The P_Ni + Ni_P antisite pair in tetragonal CaNi₂P₂ (I4/mmm, No. 139) (charge: 0) was studied in ML-DFT (r2SCAN), where its defect formation energy E_form of a closely spaced antisite pair equals 2.72 eV.